Approximate values: calculated results with some random noise added.

In approximate r²SCAN, the impurity-vacancy binding energy (positive for attraction) associated with vacancy-mediated Mn diffusion on the Al sublattice in Al is 0.05 eV.
The approximate r²SCAN value of the (1 0 0) in-plane migration barrier (upper bound) for migration of the C interstitial in ZrO2 (#14, monoclinic, 4+ charge state) is 1.5 eV.
According to approximate r2SCAN with HSE06 band edges, the electron barrier height for Cd2SeTe (001) with a K overlayer (remark: this method failed a lab check: a barrier's change between two contacts on one III–V crystal; this method failed a lab check: a barrier's change between two nitrides or other such compounds on Si or Ge) equals about -0.1 eV.
Checked the approximate HSE complex binding energy (positive = bound) for p-type limit, EF = Ev for a pair made of C at a substitutional site and Li at an interstitial site in Si and got about -0.12 eV.
The value we adopt for the approximate HSE06 with spin–orbit coupling n-SBH change of Se for Si in the film (site 5, with 7 Ti and 1 Ge as neighbours) at a contact of amorphous Ti0.50(Si,Ge)0.50 on Si0.5Ge0.5, sample 21 is 0.07 eV.
Estimated complex binding energy (positive = bound) for V_O⁺² + H_i⁺¹ → (V_O–H_i)⁺³ for a vacancy of O next to interstitial H in rutile SnO2 (P42/mnm) (approximate r²SCAN): about -0.4 eV.
Approximate r²SCAN puts the E(impurity at interface) − E(impurity in bulk Si) for Se in place of Ge or Si at the interface of Ge on Si(110) (1.59×10¹⁴ per cm²) at about -0.12 eV.
The approximate r2SCAN+rVV10 with HSE06 band edges value of the CBO (MoSTe relative to WS2) for monolayer MoSTe stacked on monolayer WS2 is 0.79 eV.
In the case of cubic ZnAl2O4 (100) grown on tetragonal Cu2ZnGeSe4 (001), the CBO (ZnAl2O4 relative to Cu2ZnGeSe4) from approximate r2SCAN+rVV10 with HSE06 band edges is 2.16 eV.
The value we adopt for the approximate HSE complex binding energy (positive = bound) for neutral pair from neutral constituents of a pair made of Si on the Ga site and a Ga-site vacancy in GaP (remark: Si_Ga–v_Ga can rearrange into a lower defect; v_Ga can rearrange into a lower defect) is 2.34 eV.
Using approximate r2SCAN+rVV10 with HSE06 band edges, we find that the VBO (Bi2GeO5 relative to LaAsTe) for orthorhombic Bi2GeO5 (110) grown on orthorhombic LaAsTe (100) is about -2.51 eV.
The table lists the approximate r²SCAN lowest energy found at a separation of 4.24 Å relative to the nearest-neighbor pair (charge state +1) for a pair made of F on the O site and Si on the Hf site in HfSiO4 (#141) as 0.88 eV.
In the case of a pair made of P on the Si site and P on the Si site in 3C-SiC, the complex binding energy (positive = bound) for neutral pair from neutral constituents from approximate HSE is -0.05 eV.
Using approximate r²SCAN, we find that the barrier to long-range migration in three dimensions for vacancy-mediated F diffusion on the O sublattice in LaAlO3 (#167, rhombohedral, 1+ charge state) (remark: At the highest saddle the closed shell isn't the lowest electronic state) is 2.8 eV.
Approximate HSE06 with spin–orbit coupling puts the CBO (Hg0.375Zn0.625S relative to ZnS0.6875Te0.3125) for ZnS0.6875Te0.3125/Hg0.375Zn0.625S on GaAs(110) at -0.64 eV.
Next is Ga2AsP (110) with a Pt3In overlayer (remark: this method failed its lab check), where approximate r2SCAN with HSE06 band edges puts the hole barrier height at about 0.26 eV.
The approximate PBE0 number for the complex binding energy (positive = bound) for Ca_Al⁺¹ + Ga_Al⁰ → (Ca_Al–Ga_Al)⁺¹ of a pair made of Ca on the Al site and Ga on the Al site in α-Al2O3 (#167) is about 0.0 eV.
The value we adopt for the approximate HSE06 with spin–orbit coupling CBO (Al0.6875Ga0.3125As relative to AlAs0.9375P0.0625) of AlAs0.9375P0.0625/Al0.6875Ga0.3125As on GaAs(001) is about 0.10 eV.
